Output of a DFT surrogate for possibly hypothetical materials.

Calculations on a-Hf0.48P0.39Y0.13O2.13 with ML-r2SCAN with HSE06's shift (remark: a learned potential made the glass; this method failed a lab check) yield a predicted band gap energy by the Tauc method of 6.11 eV.

Calculations on a-Ta0.71Si0.19Sc0.1O2.305 with ML-r2SCAN with HSE06's shift (remark: a learned potential made the glass; this method failed a lab check) yield a predicted band gap energy by the Tauc method of 4.84 eV.

Calculations on amorphous S55Zr40B5 oxide with ML-r2SCAN with HSE06's shift (remark: a learned potential made the glass; this method failed a lab check) yield a predicted band gap energy by the Tauc method of 5.40 eV.

With ML-r2SCAN with HSE06's shift, we obtain for a-HfBOxNy (Hf:B = 50:50, O:N = 60:40) (remark: a learned potential made the glass; this method failed a lab check) a predicted band gap energy by the Tauc method of 3.92 eV.

With ML-r2SCAN with HSE06's shift, we obtain for a-Hf0.42Ba0.31B0.27O1.555 (remark: a learned potential made the glass; this method failed a lab check) a predicted band gap energy by the Tauc method of 5.66 eV.

Calculations on a-Zr0.75Sc0.17Si0.08O1.915 with ML-r2SCAN with HSE06's shift (remark: a learned potential made the glass; this method failed a lab check) yield a predicted band gap energy by the Tauc method of 5.19 eV.

Calculations on a-Zr0.42Y0.37Al0.15Hf0.06O1.74 with ML-r2SCAN with HSE06's shift (remark: a learned potential made the glass; this method failed a lab check) yield a predicted band gap energy by the Tauc method of 5.32 eV.

With ML-r2SCAN with HSE06's shift, we obtain for amorphous P12Ga5Te74Se9 (remark: a learned potential made the glass; this method failed a lab check) a predicted band gap energy by the Tauc method of 0.56 eV.